Rough figures, taken from calculations and perturbed at random.

For C on O's site next to interstitial Na in alpha-quartz SiO2 (P3221), approximate hybrid DFT (HSE06) gives the E_b for C_O (q = -2) + Naᵢ (q = +1) → (C_O–Naᵢ) (q = -1) (positive means attraction) as about 2.9 eV.
At the approximate hybrid DFT (HSE06) level, the E_b for E_F at the CBM (positive means attraction) for the Ga–F complex (Ga_In–Fᵢ) in bixbyite In₂O₃ (remark: Ga_In–F_i can rearrange into a lower defect; F_i can rearrange into a lower defect) is 0.1 eV.
We consider Ba on Hf's site next to Sn on Hf's site in monoclinic HfO2 (P21/c) (remark: the host may rearrange around Ba_Hf–Sn_Hf(0); the host may rearrange around Ba_Hf(0)), for which the approximate PBE0 E_b for Ba_Hf (q = 0) + Sn_Hf (q = 0) → (Ba_Hf–Sn_Hf) (q = 0) (positive means attraction) is about 1.14 eV.
The approximate hybrid DFT (HSE06) number for the E_b for Si_Al (q = +1) + Ti_Al (q = +1) → (Si_Al–Ti_Al) (q = +2) (positive means attraction) of the Si–Ti complex (Si_Al–Ti_Al) in α-Al₂O₃ (R3̄c) is about -0.5 eV.
In the approximate DFT (r2SCAN) description of the C–Sn complex (C_O–Sn_Si) in α-quartz SiO₂ (remark: C_O–Sn_Si(-2) has rearranged away from the named sites), the E_b for C_O (q = -2) + Sn_Si (q = 0) → (C_O–Sn_Si) (q = -2) (positive means attraction) is 0.83 eV.
The approximate DFT (r2SCAN) value of the E_b for Zn_Al (q = -1) + V_Al (q = +1) → (Zn_Al–V_Al) (q = 0) (positive means attraction) for the Zn–vacancy complex (Zn_Al–V_Al) in sapphire (Al₂O₃) (remark: Zn_Al–v_Al(0) can rearrange into a lower defect; Zn_Al–v_Al can rearrange into a lower defect; the host may rearrange around v_Al(+1); v_Al can rearrange into a lower defect) is about 1.01 eV.
Evaluating the E_b for E_F at the VBM (positive means attraction) for the P–Si complex (P_Si–Si_N) in beta-Si₃N₄ (remark: P_Si–Si_N(+2) can rearrange into a lower defect; the host may rearrange around P_Si–Si_N(+2); P_Si–Si_N can rearrange into a lower defect) with approximate hybrid DFT (HSE06) gives -0.02 eV.
The approximate PBE0 prediction for the E_b for Al_Zn (q = +1) + Cu_Zn (q = 0) → (Al_Zn–Cu_Zn) (q = +1) (positive means attraction) of the Al–Cu complex (Al_Zn–Cu_Zn) in zinc oxide ZnO is 0.38 eV.
Property: E_b for V_Cd (q = 0) + Hᵢ (q = +1) → (V_Cd–Hᵢ) (q = +1) (positive means attraction); system: the vacancy–H complex (V_Cd–Hᵢ) in cadmium telluride CdTe; approximate hybrid DFT (HSE06) value: about 0.7 eV.
For the C–Ca complex (C_Al–Ca_Al) in α-Al₂O₃ (remark: the host may rearrange around C_Al(-2)), we find the approximate PBE0 E_b for C_Al (q = -2) + Ca_Al (q = -1) → (C_Al–Ca_Al) (q = -3) (positive means attraction) to be 0.09 eV.
For the vacancy–vacancy complex (V_S–V_S) in 2H-WS₂ (remark: v_S–v_S(-2) has its parts in two layers), the E_b for V_S (q = -1) + V_S (q = -1) → (V_S–V_S) (q = -2) (positive means attraction) expected from approximate hybrid DFT (HSE06) is about -0.18 eV.
For the E_b for Hf_In (q = +1) + V_In (q = -3) → (Hf_In–V_In) (q = -2) (positive means attraction) for the Hf–vacancy complex (Hf_In–V_In) in cubic In₂O₃, the approximate hybrid DFT (HSE06) value is 1.68 eV.
In the case of N on P's site next to Sn on In's site in zinc-blende InP (F-43m), the E_b for E_F at the CBM (positive means attraction) from approximate hybrid DFT (HSE06) is -0.2 eV.
Estimated E_b for E_F at the CBM (positive means attraction) for the Mg–Zr complex (Mg_Sc–Zr_Sc) in C-type Sc₂O₃ (approximate hybrid DFT (HSE06)): about -0.1 eV.
